Estimated by a model fitted to DFT

estimated HSE06 gives the Al_In-Be_In pair in bixbyite In2O3 (Ia-3) (remark: shallow levels aren't counted) a +1/0 thermodynamic level below the CBM of 1.61 eV.

ML-HSE06 predicts that a Ni interstitial defect paired with a vanadium interstitial defect in monoclinic Ga2O3 (remark: shallow levels aren't counted) has a trap depth Ec − Et (4+/3+) of 2.3 eV.